Machine-learning estimates (not simulated directly).

Ag2 Ga1 Te4 Tl1 in #82 by ML-HSE06+D3 => predicted band gap 0.63 eV
film of YAs on 6H-SiC (000-1) by ML-r2SCAN with HSE06 band edges (remark: this method failed a lab check) => electron barrier 2.50 eV
N2 Ti1 V2 Zn1 in #194 by ML-hybrid DFT (HSE06) => predicted band gap 0.00 eV
Be1 Ca1 Cd1 Se4 Zn1 in #2, (2-15) face by ML-r2SCAN+rVV10 => ionization potential 5.82 eV
Cu2 Pd8 Se1 in #71 by ML-DFT (r2SCAN) => formation energy -0.10 eV/atom
Ti-terminated PbTiO3 (100)–Mo (110) interface by ML-r2SCAN+rVV10 with HSE06 band edges => electron barrier 0.39 eV
Ir2 O12 Y5 in #12, (001) face by ML-DFT (r2SCAN) => surface energy 1.11 J/m2
CrB-type tantalum monoboride by ML-DFT (r2SCAN) => resistivity at 300 K 8.9 μΩ cm
As1 Li1 Mg1 in #119 by ML-hybrid DFT (HSE06) => predicted band gap 2.04 eV
Mn (manganese metal) in #217, Ir in dilute solid solution by ML-DFT (r2SCAN) => heat of solution from its element -1.19 eV
Be3 I1 K5 O11 Sr2 in #42 by ML-TASK => predicted band gap 3.86 eV
O1 Sc2 Zn1 in #166, (10-14) face by ML-DFT (r2SCAN) => work function 3.13 eV
Ni1 Sb2 Sc3 Zr3 in #189, (10-10) face by ML-DFT (r2SCAN) => work function 3.45 eV
Nb in Im-3m, dilute Cu solute by ML-DFT (r2SCAN) => heat of solution from its element 0.46 eV
Sn5PTe4 in Imm2, (152) surface by ML-DFT (r2SCAN) => work function 4.46 eV
Ba1 Eu1 Ga4 O8 in #44, Ga–O exchange defect, charge: 0 by ML-r2SCAN+U => energy to exchange two nearby atoms 4.87 eV
Au in Cu at 800 K by ML-DFT (r2SCAN) => free energy of segregation to grain boundaries -0.32 eV
Os8Pt16O3 in P63/mcm by ML-r2SCAN, quasi-harmonic to first order => mean linear thermal expansion at 300 K by r2SCAN 7.2 10⁻⁶/K
Ni3Se4 in P63/m, (13-40) surface by ML-DFT (r2SCAN) => work function 5.32 eV
O3 Pb2 Sr1 in #15, oxygen interstitial, in the growth regime where the defect forms most readily by ML-r2SCAN with HSE06 band edges (remark: further charges may be stable) => formation energy with Fermi level in mid gap 0.89 eV
glassy Ta0.39Si0.36Al0.25O2.07 by an ML model of a learned potential => density 4.26 g/cm³
F5 P1 Sr1 in #57, (010) face, from the bulk band edges by ML-DFT (r2SCAN) => ionization potential 7.35 eV
rhombohedral Sb (0001) on top of hexagonal CdS (10-10) by ML-r2SCAN+rVV10 (remark: this method failed a lab check) => work of separation 0.36 J/m²
Ga3 Y3 Zn1 in #47, (110) face by ML-DFT (r2SCAN) => work function 3.68 eV